These calculated values have been blurred a little, so none is exact

compound, space group, system, functional, remark, result
HfO2, P21/c, "F(O) diffusing via V(O) carrying total charge +3, monoclinic", approximate HSE06, "The guest and the vacancy have formal charges of one sign, so they may repel, and be kept together only by the definition", diffusion barrier (within the (1 0 0) plane) 1.55 eV
zinc-blende InP, -, Al_In-V_In pair in charge state -3, approximate r2SCAN, -, kinetic barrier to long-range diffusion (in all three dimensions) 2.7 eV
wurtzite GaN, P63mc, first-neighbour pair formed by Ge at a site normally held by Ga and a single Ca atom replacing Ga, approximate HSE06, -, E(+1/0) − E_VBM -0.24 eV
4H-SiC, -, O on C's site next to a vacancy of Si, approximate HSE06, -, charge transition level (0/-1) below the conduction band minimum 1.13 eV
diamond (C), -, B substituting for C in the first coordination shell of an interstitial H atom, approximate HSE06, -, stabilization energy of the pair in B_C(-1) + H_i(0) → B_C–H_i(-1) 0.51 eV
HfZrO4, Pc, "Si on the Hf sublattice and one Al atom in place of a host Zr atom side by side, an ordered alloy", approximate HSE06, -, binding energy for Al_Zr(-1) + Si_Hf(0) → Al_Zr–Si_Hf(-1) 0.62 eV
"hafnon, HfSiO4", -, vacancy of Hf next to interstitial H, approximate HSE06, -, ε(-1/-3) − E_V 2.05 eV
anatase TiO2, -, substitutional Al on the Ti sublattice paired with a Mg atom occupying a Ti site, approximate HSE06, the host may rearrange around Al_Ti–Mg_Ti(0), ε(0/-3) referenced to the valence band edge 1.1 eV
h-BN, -, B_N-B_N pair, approximate HSE06, -, binding energy of the pair in charge state -1 2.77 eV
fluorite CaF2, -, "Cu substituting Ca and migrating via a Ca vacancy in the -2 charge state, unpaired electrons: 1", approximate r2SCAN, -, migration energy (in all three dimensions) 1.52 eV
β-Ga2O3, C2/m, In_Ga-Zn_Ga pair, approximate HSE06, -, binding energy for all-neutral constituents -0.28 eV
diamond cubic Si, -, fluorine atom at an interstitial site, approximate HSE06, -, +1/-1 ionization level above the VBM 0.83 eV
θ-Al2O3, -, nearest-neighbor pair of a vacant O site and F at an O site, approximate HSE06, -, binding energy (positive if they attract) (F_O(+1) + v_O(0) → F_O–v_O(+1)) 0.2 eV
α-quartz SiO2, -, K in interstitial configuration in charge state +1, approximate r2SCAN, -, migration enthalpy (along [0 0 1]) 0.34 eV
zinc-blende GaAs, F-43m, nearest-neighbour pair of the Si_Ga substitutional defect and one Si atom in place of a host Ga atom, approximate HSE06, -, pair binding energy (Si_Ga(+1) + Si_Ga(+1) → Si_Ga–Si_Ga(+2)) -0.01 eV
zinc-blende ZnTe, -, complex of an Al_Zn substitution and a H_i interstitial, approximate HSE06, -, +2/0 ionization level above the VBM 0.18 eV